However they are worded, all statements below give machine-learned estimates of the named method's results, not calculations or measurements. Some random noise has been added.

Based on ML-HSE06, the neutral-pair binding energy (positive when the pair is more stable than its separate neutral parts) for interstitial O with Zr at a site normally held by Ti as its nearest neighbour in anatase TiO2 is estimated at about 0.4 eV.
Evaluating the binding energy for As on the O sublattice with interstitial O as its nearest neighbour in LaAlO3 (R-3c) (remark: all defects neutral) with ML-HSE06 gives 1.7 eV.
For reference, the ML-r2SCAN segregation energy (energy change on moving the dopant from inside the semiconductor to its most stable interface site) for the O interstitial at the interface between NiSi and Ge(111) (remark: an idealized interface) is -0.63 eV.
Within ML-r2SCAN+rVV10, the relaxed work of adhesion for Ag(001) on rutile-type MgF2(100) with O at a coverage of 0.30 ML trapped beneath the film (remark: this method failed a lab check: a work of adhesion's change between two substrates) comes to 0.7 J/m².
For a complex of a single Zr interstitial and the O monovacancy at nearest-neighbour separation in hexagonal La2O3, the pair binding strength (energy by which the neutral pair lies below its separate neutral constituents) expected from ML-HSE06 is 0.9 eV.
In the case of C substituting for Si placed at the TaC-on-SiGe(110) interface (remark: an idealized interface), the dopant segregation energy (best interface site relative to the semiconductor interior, negative if the interface is preferred) from ML-r2SCAN is -2.17 eV.
Density functional theory with ML-HSE06 puts the pair binding energy (energy of the isolated neutral defects minus that of the neutral pair) for a pair of adjacent defects in Ge comprising one Hf atom in place of a host Ge atom and F on the Ge sublattice at 2.8 eV.
For the nearest-neighbour configuration of a monovacancy and an interstitial Pt atom in Ge (Fd-3m), we find the ML-HSE06 binding energy (energy released when two neutral defects form a neutral pair) to be 3.36 eV.
Turning to the Ti_Al substitutional defect and an extra Zr atom between lattice sites in adjacent positions in the rhombohedral LaAlO3 lattice, the ML-HSE06 pair stabilization energy (energy saved by combining two neutral defects into a neutral complex) amounts to 0.7 eV.
For a vacancy whose nearest neighbours include four Be in Si, we find the ML-HSE06 total complex binding energy (summed formation energies of the neutral constituents minus that of the neutral cluster) to be 5.66 eV.
The incremental binding energy (separate cluster and interstitial minus the combined complex, all neutral) obtained with ML-HSE06 for Ge containing an interstitial Pd atom attached to the CV cluster is 3.8 eV.
Turning to B-type pentoxide-type Nb2O5(110) covered first with B at 3/4 monolayer coverage and then with Ni(001) (remark: not checked against measurements), the ML-r2SCAN relaxed work of separation (cost per unit area of detaching the film, with the impurity on the more favourable face) amounts to 2.0 J/m2.
In ML-HSE06, the neutral complex binding energy associated with an extra Ni atom between lattice sites and substitutional F on the Ge site in adjacent positions in the Ge (Fd-3m) lattice is 2.31 eV.
